Approximate values from a learned model for known or invented materials (not first-principles results):

1. YScO₃/CaₓPb₁₋ₓSnO₃ (x = 0.5) heterojunction on a (001) Ba₀.₅Pb₀.₅TiO₃ substrate: an ML model of a dielectric-dependent hybrid + spin-orbit coupling (remark: this method failed a lab check) electron barrier from the first layer into the second -2.60 eV
2. KTa0.25Sb0.75O3/LaAl0.25In0.75O3 on La0.5Bi0.5ScO3(001): an ML model of a dielectric-dependent hybrid + spin-orbit coupling (remark: this method failed a lab check) electron barrier from the first layer into the second 3.21 eV
3. Sr₀.₅Ca₀.₅Zr₀.₇₅Hf₀.₂₅O₃/BaTiO₃ heterojunction on a (001) K₀.₅Ag₀.₅NbO₃ substrate: an ML model of a dielectric-dependent hybrid + spin-orbit coupling (remark: this method failed a lab check) electron barrier from the first layer into the second -2.06 eV
4. LaAl0.25Lu0.75O3/KNbO3 on LaGa0.5Sc0.5O3(001): an ML model of a dielectric-dependent hybrid + spin-orbit coupling (remark: this method failed a lab check) electron barrier from the first layer into the second -3.84 eV
5. SrTiO3/AgNbO3 on SrSnO3(001): an ML model of a dielectric-dependent hybrid + spin-orbit coupling (remark: this method failed a lab check) electron barrier from the first layer into the second -0.57 eV
6. NaTaₓSb₁₋ₓO₃ (x = 0.5)/LaGaO₃ heterojunction on a (001) SrTiO₃ substrate: an ML model of a dielectric-dependent hybrid + spin-orbit coupling (remark: this method failed a lab check) electron barrier from the first layer into the second 0.91 eV
7. SrSnO3/NaNbO3 on YInO3(001): an ML model of a dielectric-dependent hybrid + spin-orbit coupling (remark: this method failed a lab check) electron barrier from the first layer into the second -0.52 eV
8. β-Al0.75Ga1.25O3/β-Al0.5In0.25Ga1.25O3 on β-Al1.25In0.25Ga0.5O3(001): an ML model of a dielectric-dependent hybrid + spin-orbit coupling (remark: this method failed a lab check) electron barrier from the first layer into the second -0.49 eV
9. YAl0.25In0.75O3/Sr0.5Pb0.5HfO3 on LaGa0.25Sc0.75O3(001): an ML model of a dielectric-dependent hybrid + spin-orbit coupling (remark: this method failed a lab check) electron barrier from the first layer into the second -0.62 eV
10. β-(InₓGa₁₋ₓ)₂O₃ (x = 0.125)/β-Al₀.₂₅In₀.₂₅Ga₁.₅O₃ heterojunction on a (2̄01) β-Al₀.₅Ga₁.₅O₃ substrate: an ML model of a dielectric-dependent hybrid + spin-orbit coupling (remark: this method failed a lab check) electron barrier from the first layer into the second 0.16 eV
11. PbTiO₃/LaAlₓSc₁₋ₓO₃ (x = 0.5) heterojunction on a (001) SrTiO₃ substrate: an ML model of a dielectric-dependent hybrid + spin-orbit coupling (remark: this method failed a lab check) electron barrier from the first layer into the second 2.83 eV
12. NaNbO₃/LaAlO₃ heterojunction on a (001) CaTiO₃ substrate: an ML model of a dielectric-dependent hybrid + spin-orbit coupling (remark: this method failed a lab check) electron barrier from the first layer into the second 2.23 eV
13. SrₓPb₁₋ₓHfO₃ (x = 0.5)/Ba₀.₅Ca₀.₅Hf₀.₇₅Ge₀.₂₅O₃ heterojunction on a (001) KNbO₃ substrate: an ML model of a dielectric-dependent hybrid + spin-orbit coupling (remark: this method failed a lab check) electron barrier from the first layer into the second 1.22 eV
14. SrGeO₃/PbTiₓGe₁₋ₓO₃ (x = 0.75) heterojunction on a (001) NaSbO₃ substrate: an ML model of a dielectric-dependent hybrid + spin-orbit coupling (remark: this method failed a lab check) electron barrier from the first layer into the second 1.19 eV
15. β-Al₀.₅In₀.₂₅Ga₁.₂₅O₃/β-Al₁.₂₅In₀.₂₅Ga₀.₅O₃ heterojunction on a (2̄01) β-Al₁.₅In₀.₅O₃ substrate: an ML model of a dielectric-dependent hybrid + spin-orbit coupling (remark: this method failed a lab check) electron barrier from the first layer into the second 0.48 eV
16. SrHfO<sub>3</sub>/BiY<sub>0.5</sub>Al<sub>0.5</sub>O<sub>3</sub> (substrate: SrTiO<sub>3</sub>(001)): an ML model of a dielectric-dependent hybrid + spin-orbit coupling (remark: this method failed a lab check) electron barrier from the first layer into the second -1.89 eV
17. β-Al₀.₅In₀.₂₅Ga₁.₂₅O₃/β-AlₓIn₁₋ₓGaO₃ (x = 0.75) heterojunction on a (2̄01) β-Al₀.₅In₀.₅GaO₃ substrate: an ML model of a dielectric-dependent hybrid + spin-orbit coupling (remark: this method failed a lab check) electron barrier from the first layer into the second 0.22 eV
18. Sr0.5Pb0.5SnO3/La0.5Y0.5ScO3 on SrHfO3(001): an ML model of a dielectric-dependent hybrid + spin-orbit coupling (remark: this method failed a lab check) electron barrier from the first layer into the second 2.55 eV
19. SrHf0.75Ti0.25O3/Y0.5Bi0.5GaO3 on Ca0.5Pb0.5HfO3(001): an ML model of a dielectric-dependent hybrid + spin-orbit coupling (remark: this method failed a lab check) electron barrier from the first layer into the second 0.31 eV
20. YScO₃/CaSnO₃ heterojunction on a (001) Sr₀.₅Pb₀.₅SnO₃ substrate: an ML model of a dielectric-dependent hybrid + spin-orbit coupling (remark: this method failed a lab check) electron barrier from the first layer into the second -2.65 eV
21. β-Al₁.₅In₀.₂₅Ga₀.₂₅O₃/β-Al₁.₂₅In₀.₅Ga₀.₂₅O₃ heterojunction on a (2̄01) β-AlGaO₃ substrate: an ML model of a dielectric-dependent hybrid + spin-orbit coupling (remark: this method failed a lab check) electron barrier from the first layer into the second -0.44 eV
22. β-(AlₓGa₁₋ₓ)₂O₃ (x = 0.125)/β-Al₀.₂₅In₀.₅Ga₁.₂₅O₃ heterojunction on a (010) β-Al₀.₂₅Ga₁.₇₅O₃ substrate: an ML model of a dielectric-dependent hybrid + spin-orbit coupling (remark: this method failed a lab check) electron barrier from the first layer into the second -0.59 eV
23. β-(InₓGa₁₋ₓ)₂O₃ (x = 0.125)/β-(AlₓGa₁₋ₓ)₂O₃ (x = 0.375) heterojunction on a (010) β-Al₁.₅In₀.₅O₃ substrate: an ML model of a dielectric-dependent hybrid + spin-orbit coupling (remark: this method failed a lab check) electron barrier from the first layer into the second 1.03 eV
24. β-(AlₓIn₁₋ₓ)₂O₃ (x = 0.75)/β-Ga₂O₃ heterojunction on a (2̄01) β-Al₁.₂₅In₀.₅Ga₀.₂₅O₃ substrate: an ML model of a dielectric-dependent hybrid + spin-orbit coupling (remark: this method failed a lab check) electron barrier from the first layer into the second -1.04 eV
25. NaNbO₃/Ba₀.₅Pb₀.₅Zr₀.₇₅Ge₀.₂₅O₃ heterojunction on a (001) PbTiO₃ substrate: an ML model of a dielectric-dependent hybrid + spin-orbit coupling (remark: this method failed a lab check) electron barrier from the first layer into the second 1.56 eV
26. LaScO₃/BaₓPb₁₋ₓZrO₃ (x = 0.5) heterojunction on a (001) K₀.₅Na₀.₅TaO₃ substrate: an ML model of a dielectric-dependent hybrid + spin-orbit coupling (remark: this method failed a lab check) electron barrier from the first layer into the second -1.72 eV
27. KTa0.5Sb0.5O3/PbHf0.5Ti0.5O3 on SrHf0.25Ti0.75O3(001): an ML model of a dielectric-dependent hybrid + spin-orbit coupling (remark: this method failed a lab check) electron barrier from the first layer into the second -0.52 eV
28. BaTiO3/PbTiO3 on KTaO3(001): an ML model of a dielectric-dependent hybrid + spin-orbit coupling (remark: this method failed a lab check) electron barrier from the first layer into the second 0.09 eV
29. LaAlₓIn₁₋ₓO₃ (x = 0.25)/KₓAg₁₋ₓTaO₃ (x = 0.5) heterojunction on a (001) SrTiO₃ substrate: an ML model of a dielectric-dependent hybrid + spin-orbit coupling (remark: this method failed a lab check) electron barrier from the first layer into the second -1.92 eV
30. NaNbO₃/NaTaₓSb₁₋ₓO₃ (x = 0.5) heterojunction on a (001) BiAl₀.₇₅Lu₀.₂₅O₃ substrate: an ML model of a dielectric-dependent hybrid + spin-orbit coupling (remark: this method failed a lab check) electron barrier from the first layer into the second 1.39 eV
31. PbZrO₃/NaSbO₃ heterojunction on a (001) SrSn₀.₅Ti₀.₅O₃ substrate: an ML model of a dielectric-dependent hybrid + spin-orbit coupling (remark: this method failed a lab check) electron barrier from the first layer into the second -1.91 eV
32. PbSnₓTi₁₋ₓO₃ (x = 0.75)/NaSbO₃ heterojunction on a (001) K₀.₅Na₀.₅Ta₀.₇₅Nb₀.₂₅O₃ substrate: an ML model of a dielectric-dependent hybrid + spin-orbit coupling (remark: this method failed a lab check) electron barrier from the first layer into the second -1.71 eV